Surrogate-model predictions

estimated HSE06 hybrid DFT run on monoclinic HfO2 (P21/c), Ca on Hf's site next to interstitial Be finished: E_bind for Ca_{Hf}′′ + Be_{i}^•• -> (Ca_{Hf}-Be_{i})^× (energy released on pairing) = 1.49 eV
ML-predicted HSE06 hybrid DFT run on HZO (HfZrO4) (Pc), hydrogen-sodium pair (H_{i}–Na_{i}), chemically ordered alloy finished: E_bind for H_{i}^• + Na_{i}^• -> (H_{i}-Na_{i})^•• (energy released on pairing) = -0.08 eV
estimated HSE06 hybrid DFT run on hexagonal germanium dioxide, nitrogen-beryllium pair (N_{O}–Be_{i}) finished: E_bind for N_{O}′ + Be_{i}^•• -> (N_{O}-Be_{i})^• (energy released on pairing) = 3.08 eV
surrogate HSE06 hybrid DFT run on sphalerite zinc telluride, aluminum-rhenium pair (Al_{Zn}–Re_{Zn}) finished: E_bind for Al_{Zn}^• + Re_{Zn}^• -> (Al_{Zn}-Re_{Zn})^•• (energy released on pairing) = -0.17 eV
ML-predicted HSE06 hybrid DFT run on wurtzite zinc oxide, beryllium-zinc pair (Be_{i}–Zn_{i}) (remark: shallow levels aren't counted) finished: (2+/4+) charge transition level above the VBM = 1.99 eV
ML-predicted HSE06 hybrid DFT run on quartz (silica) (P3221), cadmium-sodium pair (Cd_{Si}–Na_{i}) (remark: shallow levels aren't counted) finished: (0/+) charge transition level above the VBM = 0.84 eV
ML-HSE06 hybrid DFT run on GaN (P63mc), Ta migration by the vacancy mechanism, wurtzite, on Ga's site, paired with a vacancy of Ga, charge -4 finished: migration barrier = 2.41 eV
ML-estimated HSE06 hybrid DFT run on 4H-silicon carbide, bismuth-hydrogen pair (Bi_{C}–H_{i}) (remark: shallow levels aren't counted) finished: (0/2+) charge transition level below the CBM = 1.87 eV
ML-predicted r2SCAN meta-GGA run on silver (Ag) (Fm-3m), silver-vacancy-assisted migration of silver-site platinum, fcc finished: migration barrier = 0.9 eV
estimated HSE06 hybrid DFT run on β-silicon nitride (P63/m), sodium-tin pair (Na_{Si}–Sn_{Si}) (remark: shallow levels aren't counted) finished: acceptor ionization energy (−/0) = 0.94 eV
ML-predicted HSE06 hybrid DFT run on wurtzite beryllium oxide (P63mc), scandium-tantalum pair (Sc_{Be}–Ta_{Be}) finished: E_bind for Sc_{Be}^× + Ta_{Be}′ -> (Sc_{Be}-Ta_{Be})′ (energy released on pairing) = 2.4 eV
estimated HSE06 hybrid DFT run on cubic gallium arsenide, potassium-scandium pair (K_{Ga}–Sc_{Ga}) finished: E_bind for K_{Ga}′ + Sc_{Ga}^× -> (K_{Ga}-Sc_{Ga})′ (energy released on pairing) = 0.07 eV
surrogate HSE06 hybrid DFT run on rhombohedral lanthanum aluminate (R-3c), calcium-chlorine pair (Ca_{La}–Cl_{O}) finished: E_bind for neutral defects (energy released on pairing) = 5.57 eV
ML-estimated HSE06 hybrid DFT run on Cu2O (Pn-3m), Na on Cu's site next to interstitial F finished: E_bind for p-type limit, EF = Ev (energy released on pairing) = 0.56 eV
estimated HSE06 hybrid DFT run on beta-gallium oxide (C2/m), molybdenum-sulfur pair (Mo_{Ga}–S_{O}) finished: E_bind for neutral defects (energy released on pairing) = 0.06 eV
ML-HSE06 hybrid DFT run on CuAu-I ordered InGaAs2 (P-4m2), Mg on Ga's site next to Zn on Ga's site, an ordered alloy finished: E_bind for Mg_{Ga}′ + Zn_{Ga}′ + 2 h⁺ -> (Mg_{Ga}-Zn_{Ga})^× (energy released on pairing) = -0.06 eV